At the ML-r²SCAN level, the (111) surface of Fe3Cu3AlSi2 [Pnma] shows a work function of 4.51 eV.
According to ML-r²SCAN, Hf$_{4}$Al$_{3}$VGe$_{4}$Rh$_{18}$ [P4$_{2}$/mnm] has a bulk modulus of 223 GPa.
At the ML-r²SCAN level, Mg$_{3}$MoN$_{4}$ [Fmm2] shows a shear modulus of 82 GPa.
According to ML-r²SCAN+rVV10, Os(0001) on B-ended HfB2(0001) (aluminium diboride structure) (remark: this method failed a lab check) has a work of separation of 5.27 J/m².
According to ML-r²SCAN, crystalline Mo$_{3}$TiN$_{4}$ in contact with a-Al$_{2}$O$_{3}$ (remark: a learned potential made the glass) has a unrelaxed work of separation of 1.44 J/m².
At the ML-r²SCAN+rVV10 with HSE06 band edges level, a P-on-Pr antisite defect (PPr) in PrSiP$_{3}$ [Pna2$_{1}$] (remark: further charges may be stable; 4f levels left out) shows a transition level above valence band (+1/0) of 0.45 eV.
According to ML-r²SCAN+rVV10, Ba$_{3}$AlO$_{3}$NH$_{2}$ [Cmce] has a mean electron mass of 1.48 m_e.
At the ML-DD-RSH-CAM level, a vacancy on the Se sublattice (VSe) in HgSe [C2/c] (remark: further charges may be stable) shows a transition level above valence band (0/-1) of 1.47 eV.